ML-DFT-PBEsol predicts that Y2TaFe2Ge3Pd3 [#113] has an energy gain of the FM state over the most stable alternative spin configuration of -13 meV per magnetic atom.

ML-r²SCAN+U gives Li4NiSi2O7 [Cc] an energy gain of the FM state over the most stable alternative spin configuration of 1 meV per magnetic atom.